compound  space group  system  method  remark  result
amorphous Ge34As9Te53S4  -  -  ML-r²SCAN with HSE06's shift  a learned potential made the glass; this method failed a lab check  estimated Tauc gap 0.53 eV
C11H8N2  P-1  -  ML-r²SCAN+rVV10  -  valence-band hole effective mass 5.7 mₑ
orthorhombic AlGaN2 (010) [wurtzite (10-10)] grown on tetragonal SrMoO4 (101)  -  -  ML-r²SCAN+rVV10 with HSE06 band edges  -  VBM of AlGaN2 relative to SrMoO4 2.02 eV
C26H20Lu2F8N8Pd  P-1  -  ML-r²SCAN+rVV10  -  valence-band hole effective mass 13.0 mₑ
Al0.25Ga0.75As/AlAs0.875P0.125 on GaAs(001)  -  -  ML-HSE06 + SOC  this method failed a lab check  CBM of AlAs0.875P0.125 relative to Al0.25Ga0.75As -0.15 eV
Ga2Ge2O8Sr  C2/c  O vacancy, Δμ at the growth limit of lowest defect ΔH_f  ML-r²SCAN with HSE06 band edges  further charges may be stable  defect formation energy at mid-gap 0.74 eV
NaTl3In4Br12  Ima2  -  ML-r²SCAN+rVV10  -  estimated E_g 2.08 eV
B2Na2O6Zr  P23  (211) facet  ML-r2SCAN  -  valence band maximum below the vacuum level 5.40 eV
CGeTaV  Amm2  (015) facet  ML-r2SCAN  -  E_surf 1.96 J/m^2
film of TiH2 on c-BN (110)  -  -  ML-r²SCAN with HSE06 band edges  this method failed a lab check  electron barrier height 3.25 eV
NbCrN on AlSb(001)  -  -  ML-r2SCAN  -  interfacial energy 0.37 J/m^2
As3Ga4N  P-43m  As and Ga on each other's sites, charge: 0  ML-r2SCAN  -  energy required to interchange two atoms on nearby lattice sites 2.47 eV